According to ML-r2SCAN+rVV10 with HSE06 band edges, a CuSe2(101) [Pnnm] contact on YF3(010) [Pnma] (remark: this method failed a lab check) has an n-type barrier height of 4.82 eV.
At the ML-r2SCAN level, SmGd7Pd2O14 (P1) shows a rigidity modulus of 54 GPa.
According to an ML model of a dielectric-dependent hybrid + spin-orbit coupling, a β-Al1.25In0.25Ga0.5O3/β-(AlxIn1−x)2O3 (x = 0.75) heterostructure, strained to β-Al0.5Ga1.5O3 (001) (remark: this method failed a lab check) has a valence-band edge of β-Al1.25In0.25Ga0.5O3 above that of β-Al1.5In0.5O3 of 0.00 eV.
According to ML-r2SCAN with HSE06 band edges, the Zr3In–GaN(10-10) interface (remark: this method failed a lab check) has an n-type barrier height of 0.65 eV.
According to ML-r2SCAN+rVV10 with HSE06 band edges, an AuSn(10-10) [P6_3/mmc] contact on YOF(01-12) [R-3m] (remark: this method failed a lab check) has an n-type barrier height of 2.71 eV.
According to ML-r2SCAN, Tb2Ir2Cu (Immm) (remark: 4f levels left out) has a predicted E_gap of 0.00 eV.
At the ML-PBEsol level, the (118) facet of V2Mo3H (I-4m2) shows an E_surf of 3.09 J m-2.
According to ML-r2SCAN+U, FeGeMoS6 (P4_2nm) (at 300 K) has a κ_lat without phonon-isotope scattering of 10.4 W m⁻¹ K⁻¹.
According to ML-r2SCAN, the (01-15) facet of Mg3Hf4N8 (R-3m) has a ΔE_H* (r2SCAN) of -1.85 eV.
At the ML model of an optimally tuned hybrid with spin-orbit coupling level, YTa3Te9 (P2_1/m) shows a predicted E_gap of 0.29 eV.
According to ML-HSE06, Bi7Y24GaO48 (R-3) has a predicted E_gap of 3.64 eV.
According to ML-r2SCAN, the (101) surface of HfZrGa2 (P4/mmm) has a work function Φ of 3.99 eV.
According to ML-r2SCAN with HSE06's shift, amorphous Hf–Ti–O (25 at.% Hf, 8.3 at.% Ti and 66.7 at.% O) (remark: a learned potential made the glass; this method failed a lab check) has a predicted Tauc gap of 4.30 eV.
According to ML-HSE06 + spin-orbit coupling, a GaAs1−xPx (x = 0.625)/Al0.75Ga0.25As0.125P0.875 heterostructure, strained to AlAs0.0625P0.9375 (001) (remark: this method failed a lab check) has a conduction-band edge of Al0.75Ga0.25As0.125P0.875 above that of GaAs0.375P0.625 of -0.47 eV.
According to ML-r2SCAN, a neutral In-site vacancy in NiIn (Pm-3m) (In-rich) has a formation energy E_f of 0.86 eV.
At the ML-PBE0 level, a F-site vacancy in zinc fluoride (ZnF2) (Fm-3m) (remark: further charges may be stable) shows a (1+/0) level relative to the valence band maximum of 6.60 eV.
At the ML model of the study of adsorption in HSE06+D4 (starting from r2SCAN's structures) level, the (021) facet of GdMn3Zn9 (C2/m) shows an E_ads of COOH (HSE06+D4) of -1.66 eV.
According to ML-r2SCAN+D3, amorphous SiSbTeSe (atomic ratio Si:Sb:Te:Se = 13:33:42:12) (remark: a learned potential made the glass) has a formation energy per atom of -0.02 eV per atom.
According to ML-r2SCAN+rVV10, Pd(001)/Al-terminated Ti2AlN(0001) (remark: this method failed a lab check) has a work of separation (WoS) of 4.93 J m-2.
At the ML-HSE06 + spin-orbit coupling level, a GaN/InxGa1−xN (x = 0.3125) heterostructure, strained to AlN (0001) (remark: this method failed a lab check) shows a conduction-band edge of In0.3125Ga0.6875N above that of GaN of -0.90 eV.
According to ML-r2SCAN+rVV10, In3Cr (P2_1/c) has a predicted E_gap of 0.00 eV.
According to ML-r2SCAN, amorphous Si–Sc–O (18.2 at.% Si, 18.2 at.% Sc and 63.6 at.% O) (remark: a learned potential made the glass) has a formation energy per atom of -3.27 eV per atom.
According to ML-r2SCAN, Sr14Mn4CoN16 (R3m) has an enthalpy of formation of -0.85 eV per atom.
According to ML-HSE06 + spin-orbit coupling, a Si1−xGex (x = 0.875)/In0.4375Al0.3125Ga0.25P heterostructure, strained to GaAs (001) (remark: this method failed a lab check) has a valence-band edge of Si0.125Ge0.875 above that of In0.4375Al0.3125Ga0.25P of 1.12 eV.